* V3S4 in C2/m, (20-1) surface: ML-r²SCAN adsorption energy of H₂O calculated with the r²SCAN functional -0.73 eV
* Nb₃₂BH₂₄C₇ in P4/mmm, (101) slab: ML-RPBE RPBE adsorption energy of N -2.00 eV